formula  functional  remark  conduction-band offset ΔEc (barrier for electrons) [eV]
interface between amorphous Zr₀.₉B₀.₁O₁.₉₅ and 4H-SiC  ML-r2SCAN with hybrid band edges  a learned potential made the glass; this method failed a lab check  0.41
interface between amorphous Ta₀.₇Si₀.₃O₂.₃₅ and Ge  ML-r2SCAN with hybrid band edges  a learned potential made the glass; this method failed a lab check  1.86
interface between amorphous ZrO₁.₄₅N₀.₃₆ and monolayer WS₂  ML-r2SCAN with hybrid band edges  a learned potential made the glass; this method failed a lab check  1.23
interface between amorphous Ga₀.₅Si₀.₅O₁.₅N₀.₁₇ and GaAs  ML-r2SCAN with hybrid band edges  a learned potential made the glass; this method failed a lab check  1.45
interface between amorphous Si₀.₆Er₀.₄O₁.₈ and GaN  ML-r2SCAN with hybrid band edges  a learned potential made the glass; this method failed a lab check; 4f levels left out  3.07
interface between amorphous Sc₀.₇B₀.₃O₀.₉₁N₀.₃₉ and 4H-SiC  ML-r2SCAN with hybrid band edges  a learned potential made the glass; this method failed a lab check  0.64
interface between amorphous MgO₀.₇₃N₀.₁₈ and SiGe  ML-r2SCAN with hybrid band edges  a learned potential made the glass; this method failed a lab check  0.93
interface between amorphous Si₀.₈Nb₀.₂O₂.₁ and Ge  ML-r2SCAN with hybrid band edges  a learned potential made the glass; this method failed a lab check  2.68
amorphous Zr0.5Si0.5O1.45N0.36 on Si  ML-r2SCAN with hybrid band edges  a learned potential made the glass; this method failed a lab check  1.32
interface between amorphous Zn₀.₈P₀.₂O₁.₇ and 4H-SiC  ML-r2SCAN with hybrid band edges  a learned potential made the glass; this method failed a lab check  -0.24
interface between amorphous Dy₀.₉Ga₀.₁O₁.₅ and 4H-SiC  ML-r2SCAN with hybrid band edges  a learned potential made the glass; this method failed a lab check; 4f levels left out  -0.21
interface between amorphous Sc₀.₉P₀.₁O₁.₆ and GaN  ML-r2SCAN with hybrid band edges  a learned potential made the glass; this method failed a lab check  2.15
interface between amorphous ZrO₂ and monolayer MoSe₂  ML-r2SCAN with hybrid band edges  a learned potential made the glass; this method failed a lab check  1.42
interface between amorphous Sm₂O₃ and GaAs  ML-r2SCAN with hybrid band edges  a learned potential made the glass; this method failed a lab check; 4f levels left out  1.56
interface between amorphous Pb₀.₇B₀.₃O₁.₈₅ and GaN  ML-r2SCAN with hybrid band edges  a learned potential made the glass; this method failed a lab check  0.48
amorphous La2Sr2O5 on GaN  ML-r2SCAN with hybrid band edges  a learned potential made the glass; this method failed a lab check  1.35